crystal  space group  system  functional  remark  result
Si2NCl5  P21/c  -  ML-r2SCAN+rVV10  -  shear modulus G 6 GPa
Ag2CuAsS4  I-42m  temperature: 300  ML-r2SCAN  -  κL (avg., isotopically pure, 300 K, r2SCAN-BTE) 0.6 W/(m K)
Ge2As2S7  Fdd2  -  ML-r2SCAN  -  r2SCAN high-frequency relative permittivity 4.6
ordered Na0.5Li0.5FeP2O7  P21/m, monoclinic  -  ML-r2SCAN+U and HSE06  -  electronic dielectric constant 2.9
Ta2Y2Se9  Amm2, orthorhombic  -  ML-HSE06  -  predicted band gap Eg 0.0 eV
interface of Ge0.28125Si0.71875 with Ge0.25Si0.75, pseudomorphic on Si0.5Ge0.5(001)  -  -  ML-HSE06 with spin–orbit coupling  this method failed a lab check  conduction band offset (Si0.75Ge0.25 relative to Si0.71875Ge0.28125) 0.0 eV
V14YTe14C8 (10-12)  P-3m1, trigonal  -  ML-BEEF-vdW, on RPBE's structures  -  H adsorption energy (BEEF-vdW) -0.3 eV
a-Si0.61Ba0.21La0.18O1.39N0.21  -  -  ML-r2SCAN+rVV10  a learned potential made the glass  dens. 4.1 g cm⁻³
In0.3125Al0.3125Ga0.375As0.3125Sb0.6875/In0.125Al0.875As0.9375Sb0.0625 on InP(001)  -  -  ML-HSE06 with spin–orbit coupling  this method failed a lab check  conduction band offset (In0.125Al0.875As0.9375Sb0.0625 relative to In0.3125Al0.3125Ga0.375As0.3125Sb0.6875) 0.0 eV
Ti4C3N (213)  I4/mmm, tetragonal  -  ML-RPBE  -  *CO adsorption energy ΔE from RPBE -0.8 eV
Sn2Ca (11-22)  P6/mmm, hexagonal  -  ML-r2SCAN  -  work function Φ 3.8 eV
tetragonal BaTiO3 (100) grown on LiZnP (110)  -  -  ML-r2SCAN+rVV10 with HSE06 band edges  -  valence band offset (BaTiO3 relative to LiZnP) -2.9 eV
In15Ge16O48B  P3, trigonal  -  ML-r2SCAN  -  shear modulus G 46 GPa
interface of MgTe0.375S0.625 with ZnSe0.875S0.125, pseudomorphic on InP(110)  -  -  ML-HSE06 with spin–orbit coupling  this method failed a lab check  valence band offset (MgS0.625Te0.375 relative to ZnS0.125Se0.875) -0.1 eV
a-ZrO2–crystalline W3HfN4 interface  -  -  ML-r2SCAN  a learned potential made the glass; this method failed a lab check  EWF 4.3 eV
BiNa3O3  I-43m, cubic  -  ML-r2SCAN  -  predicted band gap Eg 3.4 eV
a-SiO2–Zr3Ta interface  -  -  ML-r2SCAN  a learned potential made the glass; this method failed a lab check  EWF 3.7 eV
Ba2Cu2IrSeF2  P4/nmm  -  ML-r2SCAN  without LO-TO splitting  ω_max(Γ) 285 cm-1
La2WO7  P21/c, monoclinic  V_O  ML-HSE06  further charges may be stable  (1+/0) thermodynamic transition level above the valence band edge 2.6 eV
amorphous Zn45Sn38Ni17 oxide  -  -  ML-r2SCAN  a learned potential made the glass  static relative permittivity εr 14
GaRhMg2Ba (210)  P4/mmm, tetragonal  -  ML-r2SCAN  -  work function Φ 3.0 eV
delta-AlLiO2  -  -  ML-r2SCAN  without LO-TO splitting  ω_max(Γ) 663 cm-1
Pr2OS2 (10-2)  P21/c, monoclinic  -  an ML model of the study of adsorption in HSE06+D4 (starting from r2SCAN's structures)  -  HSE06-D4 adsorption energy of CO -0.5 eV
a-Al0.9La0.1O1.17N0.22  -  -  ML-r2SCAN  a learned potential made the glass  static relative permittivity εr 11
Ca2GeO4  Pna21  neutral O vacancy, O-rich  ML-r2SCAN  -  ΔEf 4.1 eV
amorphous Ta44Nb35Ba21 oxide  -  -  ML-r2SCAN+rVV10  a learned potential made the glass  ΔEf -3.1 eV per atom
amorphous Zn28Si28W27Ga17 oxide  -  -  ML-r2SCAN with HSE06's shift  a learned potential made the glass; this method failed a lab check  predicted Tauc optical gap 4.4 eV
2L-ScGaS3  -  -  ML-r2SCAN+rVV10  this method failed a lab check  work of separation 0.25 J m⁻²
In0.6875Al0.125Ga0.1875As/Hg0.3125Mg0.6875S on InP(001)  -  -  ML-HSE06 with spin–orbit coupling  this method failed a lab check  valence band offset (In0.6875Al0.125Ga0.1875As relative to Hg0.3125Mg0.6875S) 1.4 eV
2L-PbBi2Se4  -  -  ML-r2SCAN+rVV10  this method failed a lab check  work of separation 0.29 J m⁻²
ZnSe0.6875Te0.3125/Hg0.0625Zn0.9375S0.125Te0.875 on InP(001)  -  -  ML-HSE06 with spin–orbit coupling  this method failed a lab check  conduction band offset (Hg0.0625Zn0.9375S0.125Te0.875 relative to ZnSe0.6875Te0.3125) 0.4 eV
spinel-type MgAl2O4 (001) with an Os (0001) overlayer  -  -  ML-r2SCAN+rVV10  this method failed a lab check  work of separation 0.9 J m⁻²